| Formula | Space group | Theory | Result |
|---|---|---|---|
| disodium ditungstate | C2 | ML-r2SCAN, quasi-harmonic to first order | mean linear thermal expansion at 300 K by r2SCAN 17 10⁻⁶/K |
| Ta3AlB2 | P63/mmc | ML-r2SCAN | mean linear thermal expansion at 300 K 6 ppm/K |
| ordered Nb₁₀Al₂.₅Ga₁.₅IrC₅ | P2 | ML-r2SCAN, quasi-harmonic to first order | mean linear thermal expansion at 300 K by r2SCAN 6 10⁻⁶/K |
| Li₃Mn₄CuP₄ | Pccm | ML-r2SCAN+rVV10 | mean linear thermal expansion at 300 K 17 ppm/K |
| magnesium selenide | F4̄3m | ML-r2SCAN+rVV10 | mean linear thermal expansion at 300 K 5 ppm/K |
| Ni2AlC | P63/mmc | ML-r2SCAN, quasi-harmonic to first order | mean linear thermal expansion at 300 K by r2SCAN 10 10⁻⁶/K |
| Ti₄W₂Si₃C₃ | C2/c | ML-r2SCAN, quasi-harmonic to first order | mean linear thermal expansion at 300 K by r2SCAN 7 10⁻⁶/K |
| CaPuO3 | Cmcm | ML-r2SCAN, quasi-harmonic to first order | mean linear thermal expansion at 300 K by r2SCAN 10 10⁻⁶/K |
| PdZrO₄ | P2₁2₁2₁ | ML-r2SCAN | mean linear thermal expansion at 300 K 5 ppm/K |
| V4Ru2Pt3 | I4/mmm | ML-r2SCAN, quasi-harmonic to first order | mean linear thermal expansion at 300 K by r2SCAN 9 10⁻⁶/K |
| Al3Ga2N25 | P2 | ML-r2SCAN | mean linear thermal expansion at 300 K 21 ppm/K |
| PuW₂I₄O₆ | P4₂/mnm | ML-r2SCAN | mean linear thermal expansion at 300 K 13 ppm/K |
| ZnCr₃Fe₄Au₆ | Pm | ML-r2SCAN | mean linear thermal expansion at 300 K 16 ppm/K |
| TaNiB | Pnma | ML-r2SCAN, quasi-harmonic to first order | mean linear thermal expansion at 300 K by r2SCAN 6 10⁻⁶/K |
| Al₇VMo | Imma | ML-r2SCAN, quasi-harmonic to first order | mean linear thermal expansion at 300 K by r2SCAN 10 10⁻⁶/K |
| CoNi₂ | C2/c | ML-r2SCAN, quasi-harmonic to first order | mean linear thermal expansion at 300 K by r2SCAN 12 10⁻⁶/K |
| Zn₈Rh₄B | Fd3̄m | ML-r2SCAN | mean linear thermal expansion at 300 K 12 ppm/K |
| Mg₅Au₆Al | Immm | ML-r2SCAN, quasi-harmonic to first order | mean linear thermal expansion at 300 K by r2SCAN 18 10⁻⁶/K |
| BaCa₄Zn₂ | Cmmm | ML-r2SCAN | mean linear thermal expansion at 300 K 21 ppm/K |
| TiTl₂In₆Fe₂Cu₃Ge₂ | Pmn2₁ | ML-r2SCAN | mean linear thermal expansion at 300 K 17 ppm/K |
| CaPtO₂ | C2/m | ML-r2SCAN+rVV10, quasi-harmonic to first order | mean linear thermal expansion at 300 K by r2SCAN 8 10⁻⁶/K |
| Ca3InAg2Sn4Au | R3m | ML-r2SCAN+rVV10, quasi-harmonic to first order | mean linear thermal expansion at 300 K by r2SCAN 16 10⁻⁶/K |
| Sc₂P | P3m1 | ML-r2SCAN, quasi-harmonic to first order | mean linear thermal expansion at 300 K by r2SCAN 10 10⁻⁶/K |
| Mg2HgZnS4 | I-42m | ML-r2SCAN+rVV10, quasi-harmonic to first order | mean linear thermal expansion at 300 K by r2SCAN 5 10⁻⁶/K |
| Ba₂Si₃S₉ | Pmmn | ML-r2SCAN+rVV10 | mean linear thermal expansion at 300 K 15 ppm/K |
| ZnBeTe₂ | Pca2₁ | ML-r2SCAN, quasi-harmonic to first order | mean linear thermal expansion at 300 K by r2SCAN 9 10⁻⁶/K |
| SnBi₂Se₄ | P2/m | ML-r2SCAN+rVV10, quasi-harmonic to first order | mean linear thermal expansion at 300 K by r2SCAN 17 10⁻⁶/K |
| C13H17BrClNO2 | P21 | ML-r2SCAN+rVV10, quasi-harmonic to first order | mean linear thermal expansion at 300 K by r2SCAN 24 10⁻⁶/K |
| BeSiN2 | Pna21 | ML-r2SCAN | mean linear thermal expansion at 300 K 3 ppm/K |
| RhPO4 | Cmcm | ML-r2SCAN, quasi-harmonic to first order | mean linear thermal expansion at 300 K by r2SCAN 5 10⁻⁶/K |
| CoPt₃ | Pm3̄m | ML-r2SCAN, quasi-harmonic to first order | mean linear thermal expansion at 300 K by r2SCAN 10 10⁻⁶/K |
| CoZn7O8 | P21 | ML-r2SCAN | mean linear thermal expansion at 300 K 4 ppm/K |